Estimated by a model fitted to DFT

- zircon-type HfSiO4, Ni_i interstitial beside Cd in place of one Si atom: ML-HSE06 charge-conserving binding energy for Cd_Si(-1) + Ni_i(+2) → Cd_Si–Ni_i(+1) 2.39 eV
- cubic Sc2O3 in Ia-3, Ca on Sc's site next to Zn on Sc's site: surrogate HSE06 (remark: shallow levels aren't counted) ε(-1/-2) measured down from the conduction band edge 4.28 eV
- wurtzite GaN, nearest-neighbour pair of O at a site normally held by N and the Cl interstitial: estimated HSE06 binding energy (Fermi level at mid-gap) -0.39 eV
- Si, interstitial Si complexed with a vanadium interstitial: ML-predicted HSE06 (remark: shallow levels aren't counted) transition level above valence band (+1/0) 0.78 eV